Surrogate-model predictions for materials that may not exist:

Calculations on Ba2Cu(AsO4)2 in C2/m with ML-HSE yield a double refraction of 0.07.
Calculations on PdHNbO4 in R-3, no. 148 with ML-HSE yield a double refraction of 0.10.